Machine-learning estimates, not calculations

With estimated r²SCAN+rVV10, we obtain for Fm-3m Pd(111) on I4/mmm TaNi2(001) an ideal work of separation (W_sep) of 4.4 J m⁻².